Estimated by a model fitted to DFT

1. Fm-3m ScSb(100)/P-42$_{1}$m BaS$_{3}$(100) junction: estimated r²SCAN+rVV10 (remark: this method failed a lab check: work of separation) work of separation 0.7 J/m²
2. Hf(0001) on Ga2O3(100) (β-gallia structure): estimated r²SCAN+rVV10 (remark: this method failed a lab check: a work of adhesion's change between two substrates) work of separation 2.2 J/m²
3. P-62m TaN(10-10)/Fm-3m ScSb(100) junction: estimated r²SCAN+rVV10 work of separation 2.4 J/m²
4. R-3m KErS2(10-14) on Fm-3m SrF2(110): estimated r²SCAN+rVV10 work of separation 0.8 J/m²
5. Pm-3m FeNi$_{3}$(110)/R-3m TlBiS$_{2}$(10-14) junction: estimated r²SCAN+rVV10 (remark: this method failed a lab check: work of separation) work of separation 2.6 J/m²
6. Fm-3m ThP(100) on P63/mmc WSe2(0001): estimated r²SCAN+rVV10 (remark: this method failed a lab check: work of separation) work of separation 0.6 J/m²
7. I4/m Ti4O5(001) on P42/mnm MgTa2O6(100): estimated r²SCAN+rVV10 (remark: this method failed a lab check: work of separation) work of separation 1.4 J/m²
8. C2/m NbSb$_{2}$(10-1)/P-31m SrSb$_{2}$O$_{6}$(11-20) junction: estimated r²SCAN+rVV10 (remark: this method failed a lab check: work of separation) work of separation 0.8 J/m²
9. P4$_{2}$/mnm V$_{8}$N(110)/Fd-3m LaMg$_{2}$(110) junction: estimated r²SCAN+rVV10 work of separation 2.8 J/m²
10. P6$_{3}$/mmc Hf(10-10)/Pna2$_{1}$ CdP$_{2}$(110) junction: estimated r²SCAN+rVV10 (remark: this method failed a lab check: work of separation) work of separation 2.5 J/m²
11. La(001) deposited on CuAl2-type Mo$_{2}$B(101): estimated r²SCAN+rVV10 (remark: this method has passed no lab check, and failed one on pairs that react) work of separation 3.2 J/m²
12. Imm2 Cu2SnTe3(010) on Fm-3m ZrB12(110): estimated r²SCAN+rVV10 work of separation 1.7 J/m²